Estimates, from a fitted model

# ML-estimated band gap [eV]; ML-estimated Debye θ [K]
Cs2La3AgS1.5Te4.5: 2.0 160
Tl2P3F11: 6.0 160
K2PdBr0.27Cl3.73: 1.8 190
Ca5(AuO3)3F: 2.5 350
Ag2NiSnO4 (space group I-4): 1.6 250
Cu3NbS3.91Se0.09: 2.6 290
tetragonal GdTbV2O8 (space group I4_1/amd): 3.6 400
C4H11CuAlIN2: 3.5 260
Hg3PS4Cl (space group P63mc): 2.7 160
Bi2Mo2S2O13: 3.1 280
KTe2Rh: 0.8 210
Li4B9S9: 2.7 440
Nb6V0.9Ta0.1P3O25: 3.2 480
MnH3C5O5: 3.4 330
C3Cl5O5F: 4.1 180
ordered Si0.5Ge0.5O2: 6.8 460
P2S3: 3.1 230
tetragonal Ag0.04Cu0.96InSe2 (space group I-42d): 1.0 220
Rb2CuCl3H: 4.0 180
Bi4Ge3BPO16: 3.8 340
GeSe4Zn2: 2.1 250
In0.6Sn0.4Te: 0.47 170
MgCr2O3.16S0.84: 2.4 550
Rb0.8K1.2Te: 2.6 140
Na2Pd0.4Rb0.6C2: 2.6 250
MgSb1.8Bi0.2O6: 3.6 580
Hg0.94Sn0.06I: 2.0 99
MgSr2SO6: 6.1 540
Rb0.05Li0.95Ta3Bi4O12: 3.5 310
Al0.1In0.9Sb: 0.40 210
Sr1.2Ca1.8TeO6: 4.1 470
Lu0.4Tb0.6VO4: 3.6 410